Estimates, from a fitted model

Columns: ML-estimated E_g [eV]; ML-estimated thermal conductivity k [W/(m K)]; ML-estimated volume per atom [Å³]; ML-estimated formation enthalpy [eV/atom]; ML-estimated highest Raman-active frequency [cm⁻¹]
Mn₂P₂O₉: 1.93 6.2 11.22 -2.17 1100
Ga₀.₁Al₀.₉AgS₂: 3.22 0.77 20.9 -0.89 460
Ag₉Mn₂RbGe₂S₁₁: 1.86 0.33 21.9 -0.46 410
Fe₁.₇₉Sn₀.₂₁O₃: 2.14 6.6 10.43 -1.71 700
AuBi₂RbSe₄: 0.80 0.46 28.9 -0.49 180
KNbS2O7: 3.73 1.9 14.93 -1.98 1100
SrPt3S4: 0.97 3.6 19.70 -0.87 370
Cs4GeS4: 3.23 0.57 35.5 -1.29 410
Ag₂TiMgNd₂Se₇: 0.98 0.50 23.8 -1.36 290
Fd-3m Pr1.75Bi0.25Pb2O7: 2.27 1.7 14.61 -2.14 640
SrK₂Ge₃Se₈: 2.25 0.70 29.2 -0.91 320
Ca₂.₉Sr₀.₁C₂N₄: 4.08 5.4 15.19 -0.94 1900
Na₀.₁₂K₀.₈₈AsSe₂: 1.90 0.79 29.4 -0.66 280
FeMn0.74Zn0.26NbO5: 1.70 2.6 11.37 -2.33 800
K₂ZnGe₂Se₆: 2.17 0.8 28.1 -0.80 320
Dy₀.₀₄Ho₀.₉₆CoO₃: 1.54 3.8 10.28 -2.66 690
La₃Ge₅P₉S (No. 57): 1.16 2.5 22.0 -0.72 420
H₅PbIn₂SClN₆: 2.46 1.5 13.35 -0.11 2900
CuIn₀.₂₃Ga₀.₇₇S₁.₈₈Se₀.₁₂: 2.07 2.8 19.54 -0.70 370
Ag₀.₁₂Pb₀.₈₈S: 0.89 0.53 25.5 -0.46 260
In1.72As0.13P0.13S3: 2.37 1.1 23.5 -0.65 480
W₂BiCsO₇: 2.98 1.2 15.59 -2.05 940
Li₀.₂Zn₀.₈Ge₀.₇₅Ga₁.₂₅N₃: 3.12 15 11.47 -0.54 800
AuSeF: 1.71 1.3 19.50 -0.58 360
SnS₀.₈Te₀.₂: 0.84 0.72 26.3 -0.45 240
CaNd2SiO6: 5.71 2.5 12.67 -3.62 820
Bi₂MgSe₄: 0.59 0.9 26.9 -0.61 210
Cu₀.₇₅Ag₀.₂₅CdAsSe₃: 1.26 0.68 24.1 -0.31 260
MgBiBrO2: 3.46 1.7 18.39 -1.87 620
Na0.985FeSb0.04P0.96: 0.43 6.7 16.83 -0.53 380
NbO₅V: 2.43 3.8 15.02 -2.60 990
KPMo₂O₈: 1.99 3.0 14.84 -2.22 1100